{"formula": "amorphous Al0.7Zr0.3O1.65 on Si", "xc": "ML-r²SCAN with hybrid band edges", "remark": "a learned potential made the glass; this method failed a lab check", "conduction band offset of Al0.7Zr0.3O1.65 with respect to Si [eV]": 1.51}
{"formula": "YIrPtSi2", "sg": "P4/nmm", "xc": "ML-DFT (r2SCAN)", "ħω_p [eV]": 4.18}
{"formula": "Sm3GaN", "sg": "Pm-3m", "case": "(100) surface", "xc": "an ML model of the study of adsorption in HSE06+D4 (starting from r²SCAN's structures)", "ΔE_ads of O (HSE06-D4) [eV]": -3.25}
{"formula": "Ba6H10CoTe6", "sg": "C2/c", "xc": "ML-r²SCAN+U+rVV10", "effective mass of electrons [m0]": 5.8}
{"formula": "Y2Th4SnSe12", "sg": "P-1", "xc": "ML-r²SCAN+rVV10", "m_h* [m0]": 1.13}
{"formula": "junction between Y0.5Bi0.5Ga0.25Lu0.75O3 and YLuO3 (substrate: PbZr0.25Sn0.75O3(001))", "xc": "an ML model of a dielectric-dependent hybrid+SOC", "remark": "this method failed a lab check", "valence band offset of Y0.5Bi0.5Ga0.25Lu0.75O3 with respect to YLuO3 [eV]": 0.52}
{"formula": "monolayer SnSe2 on Pb(111)", "xc": "ML-r²SCAN+rVV10 with HSE06 band edges", "remark": "this method failed a lab check", "E_c − E_F at the interface [eV]": 0.05}
{"formula": "RbHf3As4", "sg": "R-3m", "xc": "ML-DFT (r2SCAN)", "formation energy [eV atom⁻¹]": -1.07}
{"formula": "Pm-3m Ni3Si(110) on Fm-3m PbS(100)", "xc": "ML-r²SCAN+rVV10", "remark": "this method failed a lab check", "work of separation (WoS) [J/m²]": 2.32}
{"formula": "In2Ge2O6F", "sg": "P4/mbm", "xc": "ML-r²SCAN+rVV10", "formation energy [eV atom⁻¹]": -1.81}
{"formula": "Mg5Mn5Zn3Mo2Pd5", "sg": "I-4m2", "xc": "ML-DFT (r2SCAN)", "ħω_p [eV]": 2.50}
{"formula": "a-SiO2/a-HfO2 interface with YO_x interlayer", "xc": "ML-DFT (r2SCAN)", "remark": "a learned potential made the glass; this method failed a lab check; the HfO2 is largely crystalline", "threshold voltage shift [V]": -0.389}
{"formula": "RuNi gate on ZrO2", "xc": "ML-DFT (r2SCAN)", "remark": "a learned potential made the glass; this method failed a lab check", "WF_eff [eV]": 4.46}
{"formula": "K2B3C3", "sg": "P321", "xc": "ML-r²SCAN+rVV10", "shear modulus G [GPa]": 62}
{"formula": "Ir/c-BN(110) interface", "xc": "ML-DFT (r2SCAN)", "interface energy E_int [J/m²]": 4.37}
{"formula": "CaSn2O5", "sg": "P2_1/c", "case": "(010) slab", "xc": "ML-DFT (r2SCAN)", "IP [eV]": 6.44}
{"formula": "InGaSb2(001) [zincblende (100)]/BaZnF4(010) interface, fit 2", "xc": "ML-r²SCAN+rVV10 with HSE06 band edges", "valence band offset of InGaSb2 with respect to BaZnF4 [eV]": 5.62}
{"formula": "Li3CaMgCdGaP4", "sg": "P-1", "xc": "ML-r²SCAN+rVV10", "isotopically pure average lattice thermal conductivity at 300 K (r2SCAN, BTE) [W m-1 K-1]": 2.53}
{"formula": "Sb2PNF20", "sg": "P4/n", "xc": "ML-r²SCAN+rVV10", "m_h* [m0]": 35}
{"formula": "hexagonal NbN(10-10)/CaTiO3(010)", "xc": "ML-r²SCAN+rVV10", "remark": "this method failed a lab check", "work of separation (WoS) [J/m²]": 1.46}
{"formula": "C8H8Cl2O4S", "sg": "P-1", "case": "(100) slab", "xc": "ML-r²SCAN+rVV10", "IP [eV]": 5.99}
{"formula": "Ag3SbS4", "sg": "P-43n", "case": "Ag migration by the interstitial mechanism, charge: 1, path: the easiest", "xc": "ML-HSE06 on a learned potential's paths", "E_m [eV]": 0.15}
{"formula": "MgSiCo3O8", "sg": "P1", "xc": "ML-r²SCAN+U", "m_h* [m0]": 7.6}
{"formula": "Cr", "sg": "Im-3m", "case": "dilute Te solute", "xc": "ML-DFT (r2SCAN)", "solution energy relative to the elemental solute [eV]": 2.24}